{"formula": "NaSrLaCl6", "sg": "P-31c, No. 163", "xc": "ML-r²SCAN+SOC", "conduction spin splitting coefficient α [eV Å]": 0.0000}
{"formula": "Na2YScTe4", "sg": "P2/m, No. 10", "xc": "ML-r²SCAN+SOC", "conduction spin splitting coefficient α [eV Å]": 0.0000}
{"formula": "B12H14ClN3", "sg": "P-62c", "xc": "ML-r²SCAN+SOC", "conduction spin splitting coefficient α [eV Å]": 0.0000}
{"formula": "RbLi2AgCl4", "sg": "Cmcm", "xc": "ML-r²SCAN+SOC", "conduction spin splitting coefficient α [eV Å]": 0.0000}